Properties predicted by machine learning for real and hypothetical materials.

a-Sb56Se27S17 was studied in ML-r2SCAN+rVV10 (remark: a learned potential made the glass), where its formation energy relative to the pure elements equals -0.1 eV per atom.
Within ML-r2SCAN+rVV10, a-Ta55As6Se5S34 (remark: a learned potential made the glass) is found to have a formation energy relative to the pure elements of -0.6 eV per atom.
a-Si0.61Y0.39O0.555N0.833 was studied in ML-r2SCAN+rVV10 (remark: a learned potential made the glass), where its formation energy relative to the pure elements equals -2.2 eV per atom.
Within ML-r2SCAN+rVV10, a-(SnO2)0.871(Ga2O3)0.075(GeO2)0.054 (remark: a learned potential made the glass) is found to have a formation energy relative to the pure elements of -1.8 eV per atom.
Within ML-r2SCAN+rVV10, a-As13Te60Se27 (remark: a learned potential made the glass) is found to have a formation energy relative to the pure elements of 0.1 eV per atom.
Within ML-r²SCAN, a-Ti59Si41 (remark: a learned potential made the glass) is found to have a formation energy relative to the pure elements of -0.5 eV per atom.
Within ML-r2SCAN+rVV10, a-(HfO2)0.656(MgO)0.286(Ta2O5)0.058 (remark: a learned potential made the glass) is found to have a formation energy relative to the pure elements of -3.5 eV per atom.
a-(Al2O3)0.486(La2O3)0.315(SrO)0.198 was studied in ML-r2SCAN+rVV10 (remark: a learned potential made the glass), where its formation energy relative to the pure elements equals -3.4 eV per atom.
a-Hf0.6Y0.22Al0.18O1.643N0.105 was studied in ML-r2SCAN+rVV10 (remark: a learned potential made the glass), where its formation energy relative to the pure elements equals -3.6 eV per atom.
Within ML-r2SCAN+rVV10, amorphous Sn7Te79Ge14 (remark: a learned potential made the glass) is found to have a formation energy relative to the pure elements of 0.1 eV per atom.
Within ML-r2SCAN+rVV10, a-(Al2O3)0.402(La2O3)0.188(SiO2)0.291(P2O5)0.12 (remark: a learned potential made the glass) is found to have a formation energy relative to the pure elements of -3.2 eV per atom.
amorphous Ti53Si47 oxide was studied in ML-r2SCAN+rVV10 (remark: a learned potential made the glass), where its formation energy relative to the pure elements equals -3.1 eV per atom.
amorphous Ni45B28Sc27 oxide was studied in ML-r2SCAN+rVV10 (remark: a learned potential made the glass), where its formation energy relative to the pure elements equals -2.6 eV per atom.
amorphous Ti33Sr30B19Lu18 oxide was studied in ML-r2SCAN+rVV10 (remark: a learned potential made the glass), where its formation energy relative to the pure elements equals -3.3 eV per atom.
Within ML-r2SCAN+rVV10, a-Ge20Te33Se47 (remark: a learned potential made the glass) is found to have a formation energy relative to the pure elements of -0.1 eV per atom.
Within ML-r2SCAN+rVV10, a-(Ta2O5)0.84(B2O3)0.16 (remark: a learned potential made the glass) is found to have a formation energy relative to the pure elements of -2.9 eV per atom.
a-(Al2O3)0.242(SiO2)0.385(ZrO2)0.373 was studied in ML-r2SCAN+rVV10 (remark: a learned potential made the glass), where its formation energy relative to the pure elements equals -3.2 eV per atom.
amorphous In42Lu22Sb24P12 alloy was studied in ML-r2SCAN+rVV10 (remark: a learned potential made the glass), where its formation energy relative to the pure elements equals -0.4 eV per atom.
amorphous H19B58C23 at 2.169 g/cm³ was studied in ML-r2SCAN+rVV10 (remark: a learned potential made the glass), where its formation energy relative to the pure elements equals 0.2 eV per atom.
Within ML-r2SCAN+rVV10, amorphous Ge21Se50Ta29 (remark: a learned potential made the glass) is found to have a formation energy relative to the pure elements of -0.5 eV per atom.
amorphous Si75W13Ca12 oxide was studied in ML-r2SCAN+rVV10 (remark: a learned potential made the glass), where its formation energy relative to the pure elements equals -2.9 eV per atom.
amorphous Nb88Si8La4 oxide was studied in ML-r2SCAN+rVV10 (remark: a learned potential made the glass), where its formation energy relative to the pure elements equals -2.9 eV per atom.
Within ML-r2SCAN+rVV10, a-(ZrO2)0.497(WO3)0.373(Bi2O3)0.13 (remark: a learned potential made the glass) is found to have a formation energy relative to the pure elements of -2.7 eV per atom.
Within ML-r2SCAN+rVV10, a-Pd93H7 (2.425 g/cc) (remark: a learned potential made the glass) is found to have a formation energy relative to the pure elements of 0.0 eV per atom.
a-(Al2O3)0.429(ZnO)0.329(WO3)0.243 was studied in ML-r2SCAN+rVV10 (remark: a learned potential made the glass), where its formation energy relative to the pure elements equals -2.7 eV per atom.
amorphous Al64Si30Zr6 oxide was studied in ML-r2SCAN+rVV10 (remark: a learned potential made the glass), where its formation energy relative to the pure elements equals -3.1 eV per atom.
melt-quenched amorphous SiO2–La2O3–MgO (66.7 mol% SiO2, 28.2 mol% La2O3, 5.1 mol% MgO) was studied in ML-r2SCAN+rVV10 (remark: a learned potential made the glass), where its formation energy relative to the pure elements equals -3.4 eV per atom.
Within ML-r²SCAN, amorphous Fe57Co32Zr11 (remark: a learned potential made the glass) is found to have a formation energy relative to the pure elements of 0.0 eV per atom.
amorphous Sc67Si22Mo11 oxide was studied in ML-r2SCAN+rVV10 (remark: a learned potential made the glass), where its formation energy relative to the pure elements equals -3.4 eV per atom.
Within ML-r2SCAN+rVV10, a-(TiO2)0.758(P2O5)0.242 (remark: a learned potential made the glass) is found to have a formation energy relative to the pure elements of -2.9 eV per atom.
a-Ga31Ge9Si22Se38 was studied in ML-r2SCAN+rVV10 (remark: a learned potential made the glass), where its formation energy relative to the pure elements equals -0.3 eV per atom.
a-(CaO)0.55(SiO2)0.45 was studied in ML-r2SCAN+rVV10 (remark: a learned potential made the glass), where its formation energy relative to the pure elements equals -3.2 eV per atom.